Output of a DFT surrogate.

According to ML-r2SCAN on a learned potential's paths, interstitial Zn diffusion in ZnPd [#198] (path: the easiest) has a migration barrier of 0.2 eV. At the ML-r2SCAN meta-GGA level, the Al–Tl antisite pair in Al2TlN2 [#156] (charge: 0) shows an energy to exchange two nearby atoms of 3.6 eV. According to ML-r2SCAN meta-GGA, ZnSeO2 [Ama2] has an estimated band gap of 2.6 eV. At the ML-r2SCAN+rVV10 with HSE06 band edges level, P-3m1 HfSe2(0001) on Pnma Ca2GeO4(100) shows a valence offset (film less substrate) of 0.2 eV. At the ML-r2SCAN meta-GGA level, the (132) surface of Mn6TcPd5 [Cmmm] shows a work function of 4.4 eV. At the ML-r2SCAN with hybrid band edges level, amorphous Er0.6Sc0.4O1.5 on InAs (remark: a learned potential made the glass; this method failed a lab check; 4f levels left out) shows an electron barrier of 3.3 eV. According to ML-DD-RSH-CAM, interstitial H in Y2SeS2 [#164] (remark: further charges may be stable) has a transition level above valence band (+1/0) of 2.1 eV. According to ML-r2SCAN+rVV10, amorphous As12Se88 (remark: a learned potential made the glass) has a Young's modulus of 12 GPa.